Estimates for ideal, clean interfaces

crystal  theory  remark  work of separation [J/m²]
CoSn(0001) (P6/mmm) on PtTe(0001) (R3̄m)  surrogate r2SCAN+rVV10  -  1.55
PtGe(101) (Pnma) on MoTe₂(0001) (P6₃/mmc)  surrogate r2SCAN+rVV10  this method failed a lab check: work of separation  0.71
Er(0001) (P6₃/mmc) on LaPd₃(100) (Pm3̄m)  surrogate r2SCAN+rVV10  -  3.98
Ru₅Si₃(010) (Pbam) on LaRh(010) (Cmcm)  surrogate r2SCAN+rVV10  -  3.16
ScTe(101̄0) (P6₃/mmc) on Nb₄N₅(100) (I4/m)  surrogate r2SCAN+rVV10  -  1.25
Zr₃Al₃C₅(0001) (P6₃/mmc) on PtIn₂(111) (Fm3̄m)  surrogate r2SCAN+rVV10  -  1.87
TlErS₂(0001) (R3̄m) on P(010) (Cmce)  surrogate r2SCAN+rVV10  -  0.21
P63/mmc Ti3SiC2(0001) on P63/mmc Ta2GaC(0001)  surrogate r2SCAN+rVV10  -  5.97
MgWO₄(110) (P2/c) on RuIn₃(101) (P4₂/mnm)  surrogate r2SCAN+rVV10  -  0.95
FePt(001) (P4/mmm) on V₂GaC(101̄0) (P6₃/mmc)  surrogate r2SCAN+rVV10  -  3.11
Na(110)/NaF(001) (rock salt structure) interface  surrogate r2SCAN+rVV10  this method failed a lab check: a work of adhesion's change between two substrates  0.22
I4/mcm Co2B(101) on Pnma TiSi(210)  surrogate r2SCAN+rVV10  -  3.84
Ta₂Te₃(201̄) (C2/m) on GeS(001) (Pnma)  surrogate r2SCAN+rVV10  this method failed a lab check: work of separation  0.26
Ir(111)/MoC(101̄0) (tungsten carbide structure) interface  surrogate r2SCAN+rVV10  this method has passed no lab check, and failed one on pairs that react  4.76
ScAl₃N₄(010) (Cm) [wurtzite (11-20)] on MnF₂(101) (P4₂/mnm)  surrogate r2SCAN+rVV10  -  2.15
P63/mmc InSe(0001) on R-3m La2GeI2(0001)  surrogate r2SCAN+rVV10  -  0.17
Xe(111) (Fm3̄m) on Si₃N₄(101̄0) (P6₃/m)  surrogate r2SCAN+rVV10  -  0.23
Pm-3m RuAl(110) on P6/mmm AlB2(0001)  surrogate r2SCAN+rVV10  -  4.55
Fd-3m ZrMo2(110) on P63/mmc Ti2InN(0001)  surrogate r2SCAN+rVV10  -  4.22
Fm-3m LaMg3(100) on Im-3m W(111)  surrogate r2SCAN+rVV10  -  3.17
Au(100) (Fm3̄m) on LiNbO₂(0001) (P6₃/mmc)  surrogate r2SCAN+rVV10  this method failed a lab check: work of separation  1.15
InGaSb₂(100) (P4̄m2) [zincblende (110)] on Ba₂PCl(101̄4) (R3̄m)  surrogate r2SCAN+rVV10  -  0.74
MnF₂(110) (P4₂/mnm) on NaCl(110) (Fm3̄m)  surrogate r2SCAN+rVV10  -  0.48
Pm-3m Ba3SnO(110) on R-3c LaAlO3(11-20)  surrogate r2SCAN+rVV10  this method failed a lab check: work of separation  0.87
P63/mmc C(0001) on P63/mmc SrCuAs(0001)  surrogate r2SCAN+rVV10  this method failed a lab check: work of separation  0.59
Fm-3m Cu(100) on R-3m Y2C(10-14)  surrogate r2SCAN+rVV10  -  2.26
Mo(110) (Im3̄m) on InSe(0001) (P6̄m2)  surrogate r2SCAN+rVV10  this method failed a lab check: work of separation  1.75
PrHg(111) (Pm3̄m) on CoSn(202̄1) (P6/mmm)  surrogate r2SCAN+rVV10  -  2.38
I41md NbAs(001) on I4/mmm NbGa3(112)  surrogate r2SCAN+rVV10  -  3.85
TiSi₂(001) (Fddd) on In(110) (I4/mmm)  surrogate r2SCAN+rVV10  -  1.48
Ce(111)/MgF₂(110) (rutile structure) interface  surrogate r2SCAN+rVV10  this method failed a lab check: a work of adhesion's change between two substrates  0.88
IrGe(001) (Pnma) on MgTe(112̄0) (P6₃mc)  surrogate r2SCAN+rVV10  this method failed a lab check: work of separation  1.05